# Predictions of a model fitted to DFT for materials that may not exist (not first-principles results)

With ML-HSE06, we obtain for a Zn-on-Ti antisite defect in zinc metatitanate (ZnTiO3) in R-3 (remark: further charges may be stable) a transition level below conduction band (0/-1) of 3.70 eV.

Calculations on Ba2Sr3CaZn2Si4O16 in P3m1 with ML-r2SCAN yield a gap slope with pressure of 53 meV/GPa.

With ML-r²SCAN+rVV10, we obtain for BeZn3Bi6 in Cmce an elastic constant (C33) of 64 GPa.

With ML-r²SCAN+rVV10, we obtain for Ce2Te in C2/m a states at Fermi level of 0.99 per eV per atom.

Calculations on PdPt3 in Cmmm with ML-r2SCAN yield a states at Fermi level of 1.49 per eV per atom.

Calculations on Sc5Pd4Zn in P4/mmm with ML-r2SCAN yield a cohesive energy of 4.61 eV/atom.

Calculations on CaFe2GeSi in I4mm with ML-r2SCAN yield a cohesive energy of 4.32 eV/atom.

With ML-r²SCAN+U, we obtain for YCrSeO6 in P-31c a distance to the next valence band of its spin of 0.003 eV.

With ML-r2SCAN, we obtain for IrOsAu in I4mm a Poisson ratio of 0.305.

With ML-r2SCAN, we obtain for Ba7SrN16 in R3m an interband ε2 (0.75 eV) of 14.5.

With ML-r2SCAN, we obtain for beta-hafnium fluoride a Poisson ratio of 0.264.

With ML-r2SCAN, we obtain for K2Ca2AlO5 in P42/mnm a net moment of 0.105 μB per atom.